zirconium selenite (Zr(SeO3)2) [P-1, no. 2] by ML-r²SCAN -> hole-polaron binding energy E_b 311 meV
RuNaBr5 [C2/c, no. 15] by ML-r2SCAN+rVV10 shifted to the HSE06 gap -> long-wavelength refractive index 2.5